At the ML model of a dielectric-dependent hybrid+SOC level, β-Al0.75Ga1.25O3/β-Al1.25In0.5Ga0.25O3 on β-Al0.5Ga1.5O3(−201) (remark: this method failed a lab check) shows a hole barrier from the first layer into the second of -0.28 eV.